Estimated by a model fitted to DFT

Task: estimate the estimated r²SCAN+rVV10 result for bcc Li(100)/cubic Mg2Sn(110) (remark: this method failed a lab check: work of separation).
Answer: work of separation 1.1 J/m²

Q: What does estimated r²SCAN+rVV10 give for Pmmn RuB2(001) on Pbcn AlTaO4(010) (remark: this method failed a lab check: work of separation)?
A: The work of separation is 1.6 J/m².

Task: estimate the estimated r²SCAN+rVV10 result for Pnma TiSi(110) on R3m GeTe(11-20) (remark: this method failed a lab check: work of separation).
Answer: work of separation 1.3 J/m²

Task: estimate the estimated r²SCAN+rVV10 result for Ni(111) on Na2O(111) (antifluorite structure) (remark: this method failed a lab check: a work of adhesion's change between two substrates).
Answer: work of separation 0.6 J/m²

Q: What does estimated r²SCAN+rVV10 give for Ce(111) in contact with HfSiO4(101) (remark: this method failed a lab check: a work of adhesion's change between two substrates)?
A: The work of separation is 2.1 J/m².

Q: What does estimated r²SCAN+rVV10 give for tetragonal Nb4N5(001)/β-Mn-type Mo3Al2C(100)?
A: The work of separation is 3.6 J/m².

Task: estimate the estimated r²SCAN+rVV10 result for Pm-3m RuAl(110) on P42/mnm RuO2(101).
Answer: work of separation 3.1 J/m²

Q: What does estimated r²SCAN+rVV10 give for Ibam Ti6Ge5(010) on Fm-3m Ca(111)?
A: The work of separation is 2 J/m².

Task: estimate the estimated r²SCAN+rVV10 result for cubic MgAg(100)/cubic ZnS(100) (remark: this method failed a lab check: work of separation).
Answer: work of separation 1.2 J/m²

Task: estimate the estimated r²SCAN+rVV10 result for cubic YH2(110)/fcc Al(111).
Answer: work of separation 1.5 J/m²

Task: estimate the estimated r²SCAN+rVV10 result for R-3m GaGeTe(0001) on I41/a SrWO4(101).
Answer: work of separation 0.3 J/m²

Task: estimate the estimated r²SCAN+rVV10 result for Cmcm ZrSi2(010) on R-3m Ba2NF(10-14) (remark: this method failed a lab check: work of separation).
Answer: work of separation 1.9 J/m²

Q: What does estimated r²SCAN+rVV10 give for cubic CdSe(110)/tetragonal CdSnP2(101)?
A: The work of separation is 0.8 J/m².

Q: What does estimated r²SCAN+rVV10 give for tetragonal CoPt(001)/tetragonal BiOBr(001) (remark: this method failed a lab check: work of separation)?
A: The work of separation is 0.8 J/m².

Q: What does estimated r²SCAN+rVV10 give for Hf(0001) in contact with Ta-terminated Ta2N(0001) (remark: this method has passed no lab check, and failed one on pairs that react)?
A: The work of separation is 5 J/m².

Task: estimate the estimated r²SCAN+rVV10 result for monoclinic MoO2(100)/fcc Ag(100).
Answer: work of separation 1 J/m²